compound	functional	remark	elastic modulus (E) [GPa]
amorphous W97Zr3 oxynitride with 30% N	ML-r2SCAN+rVV10	a learned potential made the glass	76
a-(B2O3)0.325(SiO2)0.53(ZrO2)0.146	ML-r2SCAN+rVV10	a learned potential made the glass	44.3